| crystal | symmetry | case | theory | remark | result |
|---|---|---|---|---|---|
| Y5Zn6In2BiPt6Rh | Cmmm | - | ML-r2SCAN | - | predicted band gap 0.00 eV |
| Hf₂Zn₅PtIn | P4/mmm, #123 | - | ML-r2SCAN, quasi-harmonic to first order | - | mean linear thermal expansion at 300 K by r2SCAN 13.1 10⁻⁶/K |
| amorphous Hf67Al33 oxynitride with 66% N | - | - | ML-r2SCAN with HSE06's shift | a learned potential made the glass; this method failed a lab check | predicted Tauc gap 3.24 eV |
| a-Ge₃Si | - | - | ML-r2SCAN+rVV10 | a learned potential made the glass | density 4.93 g/cm³ |
| CaAg2Te2 | P-3m1 | - | ML-r2SCAN and r2SCAN+rVV10 | - | electronic permittivity 8.1 |
| ZnGaAlS4 | I-4 | - | ML-HSE06 | - | electronic permittivity 4.91 |
| caesium peroxide | P6̄2m, #189 | - | ML-r2SCAN | - | electronic permittivity 2.89 |
| K2Zr6Te13 | C2/m | - | ML-r2SCAN | - | bulk modulus 17.0 GPa |
| Sr2ZnSn8O19 | Pm | - | ML-HSE06 | - | predicted band gap 3.31 eV |
| YMnO3 | P63cm | Y migration by the interstitial mechanism, charge: 2, path: the easiest | ML-HSE06 on a learned potential's paths | - | migration barrier 1.75 eV |
| Ta5W3 | Cmmm | (021) surface | ML-r2SCAN | - | work function 4.00 eV |
| thallium sesquioxide | P2₁/c, #14 | (101̄) facet | ML-r2SCAN+rVV10 | - | surface energy 1.04 J/m2 |
| diamond(111)–ZrIr₂ interface | - | - | ML-r2SCAN with HSE06 band edges | this method failed a lab check | electron barrier 4.13 eV |
| AuGa2 on ZnO(10-10) | - | - | ML-r2SCAN | - | interface energy 0.67 J/m² |
| BaGeSi₃O₉ | P6̄c2, #188 | - | ML-r2SCAN+rVV10 | - | predicted band gap 4.88 eV |
| Pt₃Ag | Pm3̄m, #221 | (221) facet | ML-r2SCAN | - | surface energy 1.60 J/m2 |
| LaPdSc₃ | I4mm, #107 | Sc–Pd antisite pair, charge: 0 | ML-r2SCAN | - | energy to exchange two nearby atoms 1.24 eV |
| LaTi₂Pd₂ | C2/m, #12 | (100) facet | ML-r2SCAN | - | surface energy 1.25 J/m2 |
| Pu₂Ni₂Ga | P4/mbm, #127 | (310) facet | ML-RPBE | - | adsorption energy of O by RPBE -1.76 eV |
| molybdic oxide | R3c, #161 | (112̄0) facet | ML-r2SCAN | - | ionization energy 8.41 eV |
| Sc₂N | I4/mcm, #140 | (112) facet | ML-RPBE | - | adsorption energy of H by RPBE -1.09 eV |
| K₃Sc(BO₃)₂ | P3̄m1, #164 | - | ML-r2SCAN0 | - | static dielectric constant 8.0 |
| GePO₄·H₂O | C2/c, #15 | for T = 300 K | ML-r2SCAN+U | - | isotopically pure lattice thermal conductivity 4.4 W/(m K) |
| C₆H₁₀N₄O₈S₂Pt | P1̄, #2 | - | ML-r2SCAN and r2SCAN+rVV10 | - | electronic permittivity 2.98 |
| C2/c LiTa3O8(110) on I-42d CuInSe2(110) | - | - | ML-r2SCAN+rVV10 with HSE06 band edges | - | valence offset (film less substrate) -3.70 eV |
| CaCu₂O₄ | I4₁/a, #88 | - | ML-r2SCAN, quasi-harmonic to first order | - | mean linear thermal expansion at 300 K by r2SCAN 8.4 10⁻⁶/K |
| SPtZn₅ | P4/mmm, #123 | (102) facet | ML-r2SCAN | - | work function 4.26 eV |
| HgCd4S5 | I-4 | (110) surface, from the bulk band edges | ML-HSE06 | - | ionization energy 6.58 eV |
| Ga₂AsP(001)–PdTe₂ interface | - | - | ML-r2SCAN | - | interface energy 0.66 J/m² |
| GaN covered by amorphous NbAlO₄ | - | - | ML-r2SCAN with hybrid band edges | a learned potential made the glass; this method failed a lab check | electron barrier 1.35 eV |
| Cs₂NaLiAg₄Cl₈ | I4̄2m, #121 | - | ML-r2SCAN+rVV10 | - | hole mass 1.09 m_e |
| Ge(SeO₃)₂ | P2₁/c, #14 | O vacancy | ML-HSE06 | further charges may be stable | transition level above valence band (+1/0) 2.44 eV |